These calculated values have been blurred a little, so none is exact

{"compound": "bixbyite In₂O₃", "system": "hydrogen interstitial paired with substitutional tin on the indium site (Hᵢ–Sn_{In})", "method": "approximate DFT-HSE06", "complex binding energy for neutral defects (positive means attraction) [eV]": -0.32}
{"compound": "wurtzite BeO", "space_group": "P63mc", "system": "B on Be's site next to a vacancy of Be", "method": "approximate DFT-HSE06", "complex binding energy for EF at midgap (positive means attraction) [eV]": 1.55}